Surrogate-model predictions

4H-SiC [P63mc], B on C's site next to interstitial N; ML-estimated hybrid DFT (HSE06) (remark: shallow levels aren't counted); (2+/+) level relative to the valence band maximum: 0.99 eV
GaInO4Zn [P2/m], Al-Ag pair (Al_In–Ag_In), ordered mixed crystal; ML-estimated hybrid DFT (HSE06) (remark: shallow levels aren't counted); (0/-) level relative to the valence band maximum: 0.83 eV
orthorhombic N2OSi2 [Cmc21], vacancy-mediated S diffusion on the N sublattice, q=-2; ML-DFT (r2SCAN); migration barrier: 4.58 eV
theta-Al2O3, N-Ga pair (N_O–Ga_Al); ML-estimated hybrid DFT (HSE06) (remark: shallow levels aren't counted); (3+/+) level relative to the valence band maximum: 0.42 eV